A fitted model's guesses for real and hypothetical materials (not simulated directly)

* stack with N oxide between amorphous SiO2 and amorphous HfO2: ML-DFT (r2SCAN) (remark: a learned potential made the glass; this method failed a lab check; the HfO2 is largely crystalline) threshold-voltage change (ΔVTH) -0.929 V
* Au4Rh4Ti21Sc3 (Pm-3), (221)-oriented surface: ML-DFT (r2SCAN) WF 3.60 eV